## TiSe–O-terminated diamond(001) interface
ML-r2SCAN with HSE06 band edges results
remark: this method failed a lab check
n-type Schottky barrier height: 2.80 eV

## largely disordered Cu3Ba on amorphous ZrO2 with 4.5 O/nm² between them
ML-r²SCAN results
remark: a learned potential made the glass
ideal work of separation with unrelaxed surfaces: 2.64 J m-2

## Ca8As5Br in P21/c
ML-r2SCAN+rVV10 results
electron effective mass: 0.84 mₑ

## melt-quenched amorphous Si0.59Mg0.41O1.156N0.289
ML-r2SCAN with HSE06's shift results
remark: a learned potential made the glass; this method failed a lab check
estimated Tauc gap: 5.43 eV

## U3Zn3Ni15N11 in P-6m2
ML-r²SCAN results
formation enthalpy: -0.37 eV per atom

## DyHoTmYO6 in Ibca, (111) surface
ML-r²SCAN results
remark: 4f levels left out
valence band maximum below the vacuum level: 5.62 eV

## InOF (indium oxide fluoride) in Fddd, diffusion of interstitial F, ion charge: -1, path: the easiest
ML-r2SCAN on a learned potential's paths results
migration barrier: 0.46 eV

## ordered Sr0.5Ca2.5Al2GaO8 in Pm
ML-HSE results
estimated E_g: 3.63 eV

## Zr4AlC3 in P63/mmc
ML-r²SCAN results
remark: without LO-TO splitting
highest optical phonon frequency at Γ: 621 cm⁻¹

## AlAs/Si1−xGex (x = 0.78125), strained to Si0.75Ge0.25 (110)
ML-HSE06 with spin–orbit coupling results
remark: this method failed a lab check
CBO (Si0.21875Ge0.78125 relative to AlAs): 0.17 eV

## LaRu3 in P63/mmc
ML-r²SCAN results
bulk modulus B_0: 154 GPa

## crystalline MoTiN2 on amorphous HfO2
ML-r²SCAN results
remark: a learned potential made the glass
ideal work of separation with unrelaxed surfaces: 1.99 J m-2

## Hf24P8H in P2, (10-1) surface
ML-r2SCAN+rVV10 results
E_vac − E_F: 3.66 eV

## ordered Cd0.5Mg0.5Te in Cm, at 300 kelvin
ML-r2SCAN+rVV10 results
lattice thermal conductivity κ_l in the absence of isotopic disorder: 4.2 W/mK

## antimony in titanium at 600 K
ML-r²SCAN results
grain boundary segregation free energy: -0.31 eV

## LaTiGaO4F2 in P1
ML-r²SCAN results
electron effective mass: 7.3 mₑ

## cubic stannic pyrophosphate in Pa-3
ML-HSE results
high-frequency relative permittivity: 2.48

## Mn3InGaAs4 in P21/m
ML-r2SCAN+rVV10 results
shear modulus G: 29.8 GPa

## Na3PO4 in C2/c, Na migration by the vacancy mechanism, charge: 1, path: the easiest
ML-r2SCAN on a learned potential's paths results
migration barrier: 0.40 eV

## Sr2FeSn2O7 in P21212
ML-r2SCAN+U results
shear modulus G: 59 GPa

## SiTeS in P21/c, Al on Si's site
ML-HSE results
remark: further charges may be stable
acceptor ionization energy (-/0): 0.60 eV

## C10H4F4O2 in P-1
ML-r2SCAN+rVV10 and HSE06 results
high-frequency relative permittivity: 2.81

## BaHfO2(SO4) in P21
ML-r2SCAN+rVV10 results
estimated E_g: 5.08 eV

## Ag2Ga2Se3S in C2, Si on Ga's site
ML-HSE results
remark: further charges may be stable
ε(0/+) − E_v: 1.68 eV